compound  functional  remark  valence offset (film less substrate) [eV]
Fd-3m Gd2Ti2O7(100) on Pnma ScAlO3(100)  ML-r²SCAN+rVV10 with HSE06 band edges  4f levels left out  0.05